# Neural-network predictions for real and hypothetical materials (not first-principles results)

| compound | theory | work function of the film minus that of the substrate [eV] |
|---|---|---|
| cubic Cu3Au(111) with a cubic YZn(110) overlayer | ML-r2SCAN+rVV10 | -1.23 |
| Im-3m Na(100) on R-3 Mo3Te4(10-11) | ML-r2SCAN+rVV10 | -2.39 |
| hexagonal TaSi2(10-10) with a tetragonal BaNb4O6(001) overlayer | ML-r2SCAN+rVV10 | -0.65 |
| fcc Cu(100) with a β-WP2(010) overlayer, lattice match 3 | ML-r2SCAN+rVV10 | 0.40 |
| P42/mnm CrO2(101) on P4/mmm MnIr(110) | ML-r2SCAN+rVV10 | 1.16 |
| C15 ScNi2(100) with a cubic TiW(100) [bcc (100)] overlayer | ML-r2SCAN+rVV10 | -0.51 |
| Fm-3m Ac(100) on Fm-3m GdSb(100) | ML-r2SCAN+rVV10 | -1.36 |
| I4/mmm TiAl3(001) on Fm-3m ZrN(100) | ML-r2SCAN+rVV10 | 2.20 |
| hexagonal LaGa2(0001) with a cubic ScPt(110) overlayer | ML-r2SCAN+rVV10 | -0.42 |
| P63/mmc Re(0001) on R3m NiS(02-21) | ML-r2SCAN+rVV10 | -0.35 |
| trigonal NiTe2(0001) with a cubic Ca(110) overlayer | ML-r2SCAN+rVV10 | -1.76 |
| cubic TaN(100) with an orthorhombic Cu2SnTe3(010) overlayer, lattice match 2 | ML-r2SCAN+rVV10 | 1.50 |
| Nb2S(001) [P4/nmm] with a hexagonal NbSe2(0001) overlayer | ML-r2SCAN+rVV10 | 2.02 |
| cubic SrHg(100) with a hexagonal Hf3Al3C5(0001) overlayer | ML-r2SCAN+rVV10 | -0.53 |
| cubic YP(100) with a B2 TiTc(111) overlayer | ML-r2SCAN+rVV10 | 0.27 |
| I4/mmm In(110) on Fm-3m LaBi(100) | ML-r2SCAN+rVV10 | 0.26 |
| antifluorite Ir2P(100) with a pyrite-type PdSb2(100) overlayer | ML-r2SCAN+rVV10 | -0.49 |
| P-31c Ti6O(0001) on I4/mcm W5Si3(100) | ML-r2SCAN+rVV10 | 0.13 |
| rhombohedral Ni3S2(10-11) with a monoclinic TaSb2(20-1) overlayer, lattice match 3 | ML-r2SCAN+rVV10 | 0.15 |
| fcc Ag(100) with a tetragonal Hf2Si(001) overlayer | ML-r2SCAN+rVV10 | 0.11 |
| Fm-3m LuS(100) on Pm-3m LaZn(110) | ML-r2SCAN+rVV10 | -0.75 |
| bcc Mo(110) with a body-centered tetragonal In(110) overlayer | ML-r2SCAN+rVV10 | -0.60 |
| cubic ScAl3(110) with an orthorhombic TiSi(110) overlayer | ML-r2SCAN+rVV10 | 0.31 |
| Cmcm SrSn(010) on Pm-3m CoAl(110) | ML-r2SCAN+rVV10 | -2.85 |
| hexagonal V2AlC(0001) with a cubic Co2MnGa(100) overlayer | ML-r2SCAN+rVV10 | -0.51 |
| tetragonal Ti4O5(001) with an orthorhombic Ti3B4(001) overlayer | ML-r2SCAN+rVV10 | 1.87 |
| hexagonal La(0001) with a pyrite-type PdAs2(111) overlayer | ML-r2SCAN+rVV10 | 1.45 |
| hexagonal NiSb(10-10) with a tetragonal ZrH2(101) overlayer | ML-r2SCAN+rVV10 | -0.95 |
| fcc Au(110) with a CaCu5-type ThIr5(10-10) overlayer, lattice match 3 | ML-r2SCAN+rVV10 | -0.14 |
| I4/mmm ZrAl3(001) on I4/mmm WSi2(001), fit 2 | ML-r2SCAN+rVV10 | -0.41 |
| hexagonal Ta5N6(0001) with a hexagonal Pd2Si(11-21) overlayer | ML-r2SCAN+rVV10 | 1.14 |
| tetragonal FePt(101) with a cubic BaNbO3(100) overlayer | ML-r2SCAN+rVV10 | -2.48 |